- I4/mcm AgAuF4(100) on P42/nmc ZrO2(100): ML-r²SCAN+rVV10 with HSE06 band edges band offset VBM(AgAuF$_4$) − VBM(ZrO$_2$) 0.31 eV
- LuNiSb(110) (F-43m) with a Sc$_2$Te$_3$(001) (Fddd) overlayer: ML-r²SCAN+rVV10 with HSE06 band edges band offset VBM(Sc$_2$Te$_3$) − VBM(LuNiSb) -0.14 eV
- ScAlN$_2$(100) (Pmc2$_1$) [wurtzite (11-20)] with a CaF$_2$(111) (Fm-3m) overlayer: ML-r²SCAN+rVV10 with HSE06 band edges band offset VBM(CaF$_2$) − VBM(ScAlN$_2$) -4.93 eV
- C2/m Sb2AsS2(20-1) on I4/mmm Ca2ZnN2(110): ML-r²SCAN+rVV10 with HSE06 band edges band offset VBM(Sb$_2$AsS$_2$) − VBM(Ca$_2$ZnN$_2$) 0.78 eV